Surrogate-model predictions

Compound; Space group; System; Theory; Result
SiC; -; +1 state of C-site F with an adjacent C vacancy, 4H; ML-HSE06; hopping barrier for long-range diffusion 3.93 eV
MgO; Fm-3m; Na_int(+1), rock-salt; ML-estimated r2SCAN; migration barrier 1.09 eV
GeO2; P3121; Mo migration by the interstitial mechanism, α-quartz, charge +2; ML-estimated r2SCAN; energy barrier for diffusion (excluding formation) 1.12 eV
ZnSe; F-43m; W_Zn-V_Zn pair in the -1 charge state, zinc-blende; ML-r2SCAN; activation energy for migration 1.84 eV
garnet Y3Al5O12; -; As atom at an interstitial site, q = +1; estimated r2SCAN; migration barrier 0.93 eV
Cu2O; -; +2 state of Fe in interstitial configuration, cuprite; ML-estimated r2SCAN; energy barrier for diffusion (excluding formation) 0.6 eV
TiSi2; -; O on the Ti site paired with a Ti vacancy, C54; ML-predicted r2SCAN; long-range migration barrier 3.97 eV
AlAs; F-43m; vacancy-mediated silicon diffusion, zinc-blende, on Al's site, paired with a vacancy of Al, charge -2; estimated HSE06; migration energy 2.47 eV
AlN; P63mc; interstitial P atom in the +1 charge state, wurtzite; estimated r2SCAN; migration barrier 1.25 eV
wurtzite BeO; -; interstitial Cr [+1]; ML-predicted HSE06; migration enthalpy 1.38 eV
monoclinic ZrO2; -; diffusing Ta interstitials with charge +3; ML-predicted r2SCAN; hopping barrier for long-range diffusion 2.44 eV
YOF; -; Au(i) with charge +1, rhombohedral; surrogate HSE06; kinetic barrier to long-range diffusion 1.17 eV
Si3N4; P63/m; Hf on interstitial sites carrying total charge 0, β-phase; surrogate HSE06; migration energy 0.67 eV
ZnS; F-43m; migration of interstitial Re, zinc-blende, charge +1; estimated r2SCAN; migration barrier 1.27 eV
LaAlO3; -; interstitially diffusing W [+4], rhombohedral; estimated HSE06; migration enthalpy 2.63 eV
α-Al2O3; -; mobile interstitial P carrying total charge +3; estimated r2SCAN; activation energy for migration 2.85 eV